Sc₂PdH₆ (space group I4/mmm) by ML-r2SCAN meta-GGA => ρ0λ along the best axis 19.2 ×10⁻¹⁶ Ω m²
ordered FeSe₁.₅S₀.₅ (space group Pm) by ML-r2SCAN meta-GGA => Fröhlich polaron constant α of conduction electrons 0.326
Ti₃TaSb₈ (space group R3̄m) by ML-r2SCAN+rVV10 => Debye-averaged speed of sound 2.86 km s⁻¹
YbMn₂Ge₂ (space group I4/mmm) by ML-r2SCAN meta-GGA => universal anisotropy index (5G_V/GR + KV/KR − 6) 0.113
Sr₂TiAlB₄H₄ (space group P2/c) by ML-r2SCAN meta-GGA => SOC-corrected formation energy -0.43 eV per atom
Ba₄CrOS₆ (space group P6₃mc) by ML-r2SCAN meta-GGA => mh* (DOS) 3.58 mₑ
Zr12Ta3NbZn10Fe (space group Pmmn) by ML-r2SCAN meta-GGA => ε″ (interband, 2 eV) 24.0
MgScZn₂ (space group P4/mmm) by ML-r2SCAN meta-GGA => reflectance dip wavelength 496 nm
CsRbSnSe₃ (space group P1̄) by ML-r2SCAN + spin-orbit coupling => linear spin-splitting coefficient for holes 0.0000 eV Å
Ca2HoVO6 (space group P21/c), at 300 K by ML-r2SCAN meta-GGA => thermal diffusivity α (lattice only) 0.89 mm²/s
Hf₂TiRh₆ (space group P6/mmm), neutral missing Rh atom, Rh-rich chemical potentials by ML-r2SCAN meta-GGA => unrelaxed defect formation energy 2.25 eV
GaS (space group P6̄m2), H interstitial, Δμ at the growth limit of lowest defect ΔHf by ML-r2SCAN+rVV10 with HSE06 band edges (remark: further charges may be stable) => formation energy E_f of the defect with charge -1 for a Fermi level at the top of the valence band 3.20 eV
K₂LiLuF₆ (space group Fm3̄m) by ML-r2SCAN + spin-orbit coupling => valence-band spin splitting Δv 0.00 meV
Fm-3m LuN(100) on Ibam SiS2(010) by ML-r2SCAN+rVV10 => interface dipole potential 0.07 eV
AuZrF3 (space group I422) by ML-r2SCAN+rVV10 => V/N 15.3 A^3/atom
Zn₂Co₂Se₄S (space group P3̄m1) by ML-r2SCAN+rVV10 => vibrational contribution to the free energy at 298 K -17 meV/atom